{"compound": "LaMo4W4O24", "space_group": "I4/mmm, No. 139", "method": "ML-r2SCAN+U", "plasma frequency [eV]": 2.5}
{"compound": "Ca5Ge3–In2AsP(001) interface", "method": "ML-r2SCAN with HSE06 band edges", "remark": "this method failed a lab check", "Schottky barrier height for electrons [eV]": -0.3}
{"compound": "HfCuIr2", "space_group": "P4/mmm, No. 123", "method": "ML-r²SCAN", "B_0 [GPa]": 241}
{"compound": "In0.4375Al0.375Ga0.1875P/In0.25Ga0.75As0.125P0.875 heterojunction, (001) orientation, at the in-plane lattice constant of InP", "method": "ML-HSE06 with spin–orbit coupling", "remark": "this method failed a lab check", "electron barrier from In0.4375Al0.375Ga0.1875P into In0.25Ga0.75As0.125P0.875 [eV]": -0.1}
{"compound": "InAs0.5Sb0.5/In0.125Ga0.875Sb heterojunction, (001) orientation, at the in-plane lattice constant of In0.1875Al0.8125Sb", "method": "ML-HSE06 with spin–orbit coupling", "remark": "this method failed a lab check", "electron barrier from InAs0.5Sb0.5 into In0.125Ga0.875Sb [eV]": 0.4}
{"compound": "Ca3La5Ce2Al5", "space_group": "C2/m, No. 12", "method": "ML-r²SCAN", "B_0 [GPa]": 37}
{"compound": "Pm-3m PrB6(111) on Fm-3m SrSe(100)", "method": "ML-r2SCAN+rVV10 with HSE06 band edges", "remark": "this method failed a lab check; 4f levels left out", "Schottky barrier height for electrons [eV]": 1.1}
{"compound": "BaF2", "space_group": "Fm-3m", "system": "S on F's site", "method": "ML-r2SCAN with HSE06 band edges", "remark": "further charges may be stable", "trap level E_t − E_v (0/-) [eV]": 4.8}
{"compound": "Si0.09375Ge0.90625/Al0.1875Ga0.8125As heterojunction, (001) orientation, at the in-plane lattice constant of GaAs", "method": "ML-HSE06 with spin–orbit coupling", "remark": "this method failed a lab check", "electron barrier from Si0.09375Ge0.90625 into Al0.1875Ga0.8125As [eV]": 0.1}
{"compound": "BiInO3/LaLuO3 heterojunction, (001) orientation, at the in-plane lattice constant of BaHf0.5Sn0.5O3", "method": "an ML model of a dielectric-dependent hybrid with spin–orbit coupling", "remark": "this method failed a lab check", "electron barrier from BiInO3 into LaLuO3 [eV]": 2.8}
{"compound": "Cs2LiAl3V3RhO12", "space_group": "P2/m, No. 10", "method": "ML-r²SCAN", "estimated bandgap [eV]": 0.8}
{"compound": "InAs/InAs0.1875Sb0.8125 heterojunction, (110) orientation, at the in-plane lattice constant of GaSb", "method": "ML-HSE06 with spin–orbit coupling", "remark": "this method failed a lab check", "hole barrier from InAs into InAs0.1875Sb0.8125 [eV]": -0.8}